Rough figures, taken from calculations and perturbed at random

compound, space group, case, theory, remark, result
4H-SiC, -, first-neighbour pair formed by O occupying one C site and one O atom in place of a host C atom, approximate HSE06, -, ε(0/-1) − E_V 3.17 eV
monoclinic HfO2, -, substitutional Ti on the Hf site paired with Al substituting for Hf at nearest-neighbour distance, approximate HSE06, the host may rearrange around Al_Hf–Ti_Hf(+1), E(+1/0) − E_VBM -0.01 eV
cubic diamond (C), -, V_C-H_i pair, approximate HSE06, -, "0/-1 level, VBM-referenced 2.61 eV"
monoclinic Ga2O3, -, complex of C substituting for O and a Ga_i interstitial, approximate HSE06, at or just beyond a band edge in HSE06, transition level above valence band (+1/-1) 4.71 eV
bulk 2H-MoS2, -, vacancy on the Mo sublattice as a nearest neighbour of the V_S defect, approximate HSE06, a lower state of v_Mo–v_S(-1) may be missing, transition level above valence band (0/-1) -0.12 eV
alpha-Al2O3, R-3c, nearest-neighbor pair of a vacant Al site and Y replacing an Al atom, approximate HSE06, Y_Al–v_Al can rearrange into a lower defect, transition level above valence band (-1/-3) 2.29 eV
BN, F-43m, Mg on B's site next to interstitial H, approximate HSE06, -, 0/-2 thermodynamic level (from VBM) 4.66 eV
monoclinic ZrO2, P21/c, first-neighbour pair formed by substitutional Sc on the Zr site and one C atom in place of a host O atom, approximate HSE06, C_O–Sc_Zr(+3) has rearranged away from the named sites, location of ε(+3/+1) above the valence band edge 3.94 eV
HfZrO4, Pc, "Sr_Hf substitution beside a Ga atom occupying a Hf site, an ordered alloy", approximate HSE06, the host may rearrange around Ga_Hf–Sr_Hf(-1), -1/-3 thermodynamic level (from VBM) 2.43 eV
alpha-quartz SiO2, P3221, Zr_Si-Li_i pair, approximate HSE06, -, thermodynamic charge transition level (+1/0) from the valence band 5.98 eV
wurtzite AlN, P63mc, S on N's site next to S on N's site, approximate HSE06, -, transition level above valence band (0/-1) 6.16 eV
rock-salt MgO, -, 1NN complex of an empty Mg lattice site with N occupying one O site, approximate HSE06, N_O–v_Mg can rearrange into a lower defect, energy of the +1/-1 transition above the valence band top 1.97 eV